Machine-learning estimates, not calculations

Ti3InN (100) deposited on RuGe (100) / ML-r²SCAN+rVV10 (remark: this method failed a lab check: work of separation) / work of separation 3.52 J m⁻²
copper gallium diselenide (110) deposited on Sr2ZnN2 (001) / ML-r²SCAN+rVV10 / work of separation 0.53 J m⁻²